Surrogate-model predictions

| Formula | Space group | System | Method | Result |
|---|---|---|---|---|
| cubic In2O3 | - | nearest-neighbour pair of a single In vacancy and Ba on the In sublattice | ML-predicted HSE06 | binding energy (positive if they attract) (Fermi level at the host's own trapped hole's level) 1.49 eV |
| zinc-blende ZnS | - | Fe in place of one Zn atom paired with Mg in place of one Zn atom | surrogate HSE06 | fixed-charge binding energy (q = -1) 0.04 eV |
| wurtzite GaN | P63mc | Ni on the Ga site beside C substituting for N | estimated HSE06 | equilibrium binding energy at the valence band's top 2.68 eV |
| 2H-AlN | - | Re_Al-V_Al pair | ML-HSE06 | binding energy (Fermi level at the valence band's top) -0.54 eV |
| In0.5Ga0.5As, with In and Ga in alternate (001) planes (the real alloy is mostly random) | - | Ca_Ga substitutional defect and the O interstitial on neighbouring sites | ML-predicted HSE06 | reaction energy gain for Ca_Ga(-1) + O_i(0) → Ca_Ga–O_i(-1) 0.23 eV |
| zinc-blende CdTe | - | 1NN complex of the Sc-on-Cd substitution with interstitial F | ML-estimated HSE06 | binding energy at E_F = the valence band's top 0.12 eV |
| zinc-blende GaSb | - | nearest-neighbor pair of Si on the Ga site and O in place of one Sb atom | ML-estimated HSE06 | binding energy (positive if they attract) (O_Sb(-1) + Si_Ga(+1) → O_Sb–Si_Ga(0)) 0.76 eV |
| β-Si3N4 | - | complex of substitutional P on the N site and Ti on the Si sublattice at nearest-neighbour separation | estimated HSE06 | binding energy (positive if they attract) (P_N(0) + Ti_Si(0) → P_N–Ti_Si(0)) 0.15 eV |
| wurtzite ZnO | - | In at a site normally held by Zn next to the Lu_Zn substitutional defect | estimated HSE06 | binding energy associated with In_Zn(+1) + Lu_Zn(+1) → In_Zn–Lu_Zn(+2) -0.46 eV |
| silicon | - | Ge on Si's site next to Pd on Si's site | ML-HSE06 | pair binding energy at total charge +2 0.04 eV |
| tetragonal SrTiO3 | I4/mcm | Fe on Ti's site next to Li on Sr's site | surrogate HSE06 | defect-pair binding energy for Fe_Ti(-2) + Li_Sr(-1) → Fe_Ti–Li_Sr(-3) -0.11 eV |
| HfO2 | Pca21 | complex of a S atom occupying an O site and a Zr_Hf substitution | ML-estimated HSE06 | binding energy (positive if they attract) (Fermi level at the conduction band's bottom) -0.7 eV |
| Hf0.5Zr0.5O2 in hafnia's polar orthorhombic form, with Hf and Zr in alternate (001) planes | - | first-neighbour pair formed by Cd occupying one Zr site and Y substituting for Zr | surrogate HSE06 | Fermi-level-dependent binding energy at the host's own trapped hole's level 0.54 eV |
| bulk 2H-MoS2 | - | C on Mo's site next to Ga on Mo's site | ML-estimated HSE06 | binding energy for C_Mo(-1) + Ga_Mo(-1) → C_Mo–Ga_Mo(-2) 0.45 eV |
| C | Fd-3m | one N atom in an interstitial position adjacent to the Al_C substitutional defect | surrogate HSE06 | reaction energy gain for Al_C(-1) + N_i(0) → Al_C–N_i(-1) 0.69 eV |
| β-Ga2O3 | - | complex of magnesium at a gallium site and molybdenum at a gallium site | surrogate HSE06 | binding energy when E_F lies at the conduction band's bottom 0.02 eV |
| zinc-blende ZnSe | F-43m | C_Zn substitution next to a Sb_Zn substitution | ML-predicted HSE06 | E_B (neutral) 0.73 eV |
| bulk hexagonal BN | - | N on B's site next to a vacancy of N | ML-predicted HSE06 | binding energy for all-neutral constituents 2.97 eV |
| bixbyite Y2O3 | - | Mg_Y-Sc_Y complex | ML-HSE06 | binding energy of the pair in charge state 0 0.19 eV |
| hafnon, HfSiO4 | - | Sr_Si substitutional defect with a single Be atom replacing Si as its nearest neighbour | surrogate HSE06 | energy lowering upon pairing, Be_Si(0) + Sr_Si(+1) → Be_Si–Sr_Si(+1) 2.35 eV |
| α-Al2O3 | - | Mn on Al's site next to Zr on Al's site | surrogate HSE06 | binding energy (positive if they attract) (between neutral defects) 3.55 eV |
| alpha-quartz SiO₂ | - | substitutional boron on the silicon site adjacent to interstitial vanadium | ML-predicted HSE06 | E_bind (> 0 is attractive) for B(Si)′ + vanadiumᵢ•• → (B(Si)–vanadiumᵢ)• 3.47 eV |
| 4H-SiC | P63mc | B on Si's site next to vanadium (V, which isn't a vacancy) on C's site | surrogate HSE06 | Eb (isolated defects minus complex) for (B(Si)–vanadium(C))⁺¹ formed from B(Si)⁰ + vanadium(C)⁺¹ 2.36 eV |
| 2H-WSe2 | - | Mo_W-Be_i pair | ML-predicted HSE06 | neutral complex dissociation energy -0.05 eV |
| zinc-blende GaAs | - | Al_Ga-Cr_i pair | ML-estimated HSE06 | binding energy (positive if they attract) (Al_Ga(0) + Cr_i(0) → Al_Ga–Cr_i(0)) 0.12 eV |
| monoclinic ZrO2 | - | chlorine on the oxygen site paired with a Li_i interstitial | ML-HSE06 | binding energy of the pair in charge state 0 0.43 eV |
| cuprite Cu2O | - | F_O-Ge_Cu complex | ML-estimated HSE06 | neutral complex dissociation energy 1.73 eV |
| hexagonal La2O3 | - | Ge_La-Ni_La pair | ML-predicted HSE06 | binding energy with pair and constituents neutral 3.27 eV |
| crystalline InGaZnO4, with Ga and Zn ordered in rows | - | Ba replacing a Ga atom next to Sb in place of one Zn atom | ML-HSE06 | binding energy (positive if they attract) (Ba_Ga(-1) + Sb_Zn(+1) → Ba_Ga–Sb_Zn(0)) 0.38 eV |
| romarchite (SnO) | - | In_Sn substitutional defect and Sr at a site normally held by Sn side by side | ML-estimated HSE06 | equilibrium binding energy at the conduction band's bottom -0.03 eV |
| orthorhombic Si2N2O | - | W_Si-Si_i pair | ML-predicted HSE06 | binding energy (positive if they attract) (Fermi level at the conduction band's bottom) 0.06 eV |
| tetragonal GeO2 | - | Sc atom occupying a Ge site next to substitutional Y on the Ge sublattice | ML-estimated HSE06 | binding energy of the 0 complex 0.74 eV |